Task: estimate the ML-r²SCAN result for melt-quenched amorphous Ga0.87Al0.1Y0.03O0.83N0.447 (remark: a learned potential made the glass).
Answer: estimated electronic gap counting tail states 2.43 eV

Task: estimate the ML-r2SCAN+D3 result for melt-quenched amorphous Si58S33Se9 (remark: a learned potential made the glass).
Answer: estimated E_gap (excl. tail states) 1.91 eV

Q: What does ML-HSE give for melt-quenched amorphous Se17S83 (remark: a learned potential made the glass)?
A: The estimated E_gap (excl. tail states) is 3.12 eV.

Q: What does ML-HSE give for melt-quenched amorphous As23Sb33Ge8Te24Se12 (remark: a learned potential made the glass)?
A: The estimated E_gap (excl. tail states) is 1.34 eV.

Task: estimate the ML-r²SCAN result for melt-quenched amorphous Ta0.74Y0.2Mg0.06O1.151N0.706 (remark: a learned potential made the glass).
Answer: estimated electronic gap counting tail states 2.63 eV

Q: What does ML-HSE give for amorphous La57Si38Ta5 oxynitride with 24% N (remark: a learned potential made the glass)?
A: The estimated electronic gap counting tail states is 4.18 eV.

Q: What does ML-HSE give for amorphous Ti51Si49 oxide (remark: a learned potential made the glass)?
A: The estimated electronic gap counting tail states is 4.40 eV.

Task: estimate the ML-HSE result for melt-quenched amorphous Ga6As8Te86 (remark: a learned potential made the glass).
Answer: estimated E_gap (excl. tail states) 1.16 eV

Task: estimate the ML-r2SCAN+D3 result for melt-quenched amorphous As13S87 (remark: a learned potential made the glass).
Answer: estimated E_gap (excl. tail states) 2.34 eV

Q: What does ML-HSE give for amorphous As65Ta35 oxide (remark: a learned potential made the glass)?
A: The estimated electronic gap counting tail states is 4.51 eV.

Q: What does ML-r2SCAN+D3 give for amorphous As51Te49 (remark: a learned potential made the glass)?
A: The estimated E_gap (excl. tail states) is 1.03 eV.

Q: What does ML-HSE give for melt-quenched amorphous Ta0.64Si0.21Sc0.15O1.123N0.748 (remark: a learned potential made the glass)?
A: The estimated electronic gap counting tail states is 3.30 eV.

Q: What does ML-r2SCAN+D3 give for amorphous As35Sb20Se45 (remark: a learned potential made the glass)?
A: The estimated E_gap (excl. tail states) is 1.45 eV.

Task: estimate the ML-HSE result for melt-quenched amorphous 38.2La2O3-24.4Al2O3-37.4SiO2 (mol%) (remark: a learned potential made the glass).
Answer: estimated electronic gap counting tail states 5.45 eV

Q: What does ML-r2SCAN+D3 give for a-As26Ga74 (remark: a learned potential made the glass)?
A: The estimated E_gap (excl. tail states) is 1.65 eV.

Q: What does ML-HSE give for melt-quenched amorphous Si0.67Al0.3Y0.03O1.523N0.208 (remark: a learned potential made the glass)?
A: The estimated electronic gap counting tail states is 5.01 eV.